Machine-learning estimates (not first-principles results).

Compound	Space group	Method	Highest polar longitudinal frequency [cm-1]
O4PtSr3	I4/mmm	ML-r2SCAN meta-GGA	615
As2In5PS3	Pmm2	ML-r2SCAN meta-GGA	358
Br4SeTl6	P4/mnc	ML-r2SCAN+rVV10 and r2SCAN	148
As2OSr3	P4/mbm	ML-r2SCAN and r2SCAN+rVV10	413
Ba6Cd2Cu3O11Y	P63mc	ML-r2SCAN meta-GGA	643
MgCdSiP4	P-1	ML-r2SCAN meta-GGA	523
Ge2Se3	P21/c	ML-r2SCAN meta-GGA	293
Cd2Nb2O7	P1	ML-r2SCAN meta-GGA	892